Machine-learning estimates, not calculations

{"compound": "BaHCl(101)/cubic CdSe(100) junction", "method": "surrogate r2SCAN+rVV10", "separation work [J m-2]": 0.6}
{"compound": "Ti3AlC2(0001)/HoMg(100) junction", "method": "surrogate r2SCAN+rVV10", "separation work [J m-2]": 2.8}
{"compound": "Ta5Si3(110)/RhF3(01-12) junction", "method": "surrogate r2SCAN+rVV10", "remark": "this method failed a lab check: work of separation", "separation work [J m-2]": 3.5}
{"compound": "NbRh3(100)/CaTiO3(010) junction", "method": "surrogate r2SCAN+rVV10", "remark": "this method failed a lab check: work of separation", "separation work [J m-2]": 2.6}
{"compound": "Tl(0001)/MoC(10-10) junction", "method": "surrogate r2SCAN+rVV10", "separation work [J m-2]": 1.6}
{"compound": "Ta2Si(112)/LiPb(11-20) junction", "method": "surrogate r2SCAN+rVV10", "separation work [J m-2]": 2.1}
{"compound": "Pt2Si3(0001)/hexagonal Co(0001) junction", "method": "surrogate r2SCAN+rVV10", "separation work [J m-2]": 3.8}
{"compound": "Bi2TeO6(010)/cubic PbTiO3(100) junction", "method": "surrogate r2SCAN+rVV10", "separation work [J m-2]": 1.7}